Surrogate-model predictions for materials that may not exist

When MnAsCuTe3 [Cmcm] is calculated with ML-r2SCAN+rVV10, the bare plasma frequency ω_pl is 3.02 eV. We ran ML-r2SCAN+rVV10 on Li(110) on top of Si-ended CoSi(111) (remark: this method failed a lab check) and found that its ideal work of separation (W_sep) is 2.49 J/m2. When amorphous Si73Al27 oxynitride with 15% N is calculated with ML-r2SCAN+rVV10 (remark: a learned potential made the glass), the E is 103 GPa. We ran an ML model of a dielectric-dependent hybrid+SOC on the interface of LaAlxSc1−xO3 (x = 0.25) with PbZrO3, (001) orientation, at the in-plane lattice constant of PbSnO3 (remark: this method failed a lab check) and found that its CBM of PbZrO3 relative to LaAl0.25Sc0.75O3 is -1.94 eV. We ran ML-DFT-HSE06 on LiTiVO4 [Cmcm] and found that its estimated bandgap is 2.69 eV. When V3GaNi2Ir2Ru [P3m1] is calculated with ML-DFT-r2SCAN, the electron-phonon resistivity at 300 K is 82 μΩ·cm. We ran ML-r2SCAN+rVV10 on the (001) surface of Zn4Li2Te3 [P2221] and found that its surface energy per unit area is 0.45 J/m2. We ran ML-DFT-r2SCAN on Ag2Y2GeO6 [C2/m] and found that its m_e* is 0.57 m_e. When a (10-1) slab of CeBi6O12 [P-1] (from the bulk band edges) is calculated with ML-DFT-HSE06, the IP is 5.34 eV. When ZnMo3Se20 [Cmc21] is calculated with ML-DFT-r2SCAN, the B_0 is 18.2 GPa. We ran ML-DFT-r2SCAN on CaAgAl6 [P4/mmm] and found that its rigidity modulus is 36.8 GPa. When ScCsTe2 [P3m1] is calculated with ML-r2SCAN+rVV10, the low-frequency dielectric constant is 14.0. We ran ML-r2SCANh on KLaZrO4 [P-421m] and found that its low-frequency dielectric constant is 20.9. When (In,Ho)O_x-inserted amorphous SiO2/HfO2 (inserted cations: 50% In, 50% Ho) is calculated with ML-DFT-r2SCAN (remark: a learned potential made the glass; this method failed a lab check; the HfO2 is largely crystalline), the shift in threshold voltage is -0.222 V. When the point defect V_Co in CuBeCoSe3 [Cm] (in the growth limit that most favours this defect) is calculated with ML-r2SCAN with HSE06 band edges (remark: further charges may be stable), the formation energy (E_F = E_g/2) is 0.64 eV. When Fe6Co [I4/mmm] is calculated with ML-DFT-r2SCAN, the bare plasma frequency ω_pl is 6.06 eV.